compound  method  remark  density [g/cc]
amorphous Si63Ti32Al5 oxide  ML-r2SCAN+rVV10  a learned potential made the glass  2.60
a-Zn–Sn–O (47.1 at.% Zn, 2 at.% Sn and 51 at.% O)  ML-r2SCAN+rVV10  a learned potential made the glass  5.59
a-B–Si–Ge–Pb–O (17.8 at.% B, 11.5 at.% Si, 5.2 at.% Ge, 2.6 at.% Pb and 62.8 at.% O)  ML-r2SCAN+rVV10  a learned potential made the glass  2.75
a-Al–La–O (29.2 at.% Al, 10.8 at.% La and 60 at.% O)  ML-r2SCAN+rVV10  a learned potential made the glass  4.21
a-La–Ta–Bi–O (17 at.% La, 15 at.% Ta, 2 at.% Bi and 66 at.% O)  ML-r2SCAN+rVV10  a learned potential made the glass  7.28
a-Sr–Hf–La–Zr–O (18.9 at.% Sr, 15.7 at.% Hf, 3.6 at.% La, 2 at.% Zr and 59.8 at.% O)  ML-r2SCAN+rVV10  a learned potential made the glass  6.43
amorphous B46Si37Zr17 oxynitride with 12% N  ML-r2SCAN+rVV10  a learned potential made the glass  2.71
amorphous Ta47Si38Al15 oxide  ML-r2SCAN+rVV10  a learned potential made the glass  4.93
amorphous CoZrB alloy (atomic ratio Co:Zr:B = 80:4:16)  ML-r²SCAN  a learned potential made the glass  8.38
amorphous Nb39Ge35Sb7Se19  ML-r2SCAN+rVV10  a learned potential made the glass  6.66
a-Ti–Zr–Al–O (17.4 at.% Ti, 11.6 at.% Zr, 5.1 at.% Al and 65.8 at.% O)  ML-r2SCAN+rVV10  a learned potential made the glass  4.43
amorphous Al51Ti34Hf15 oxide  ML-r2SCAN+rVV10  a learned potential made the glass  4.63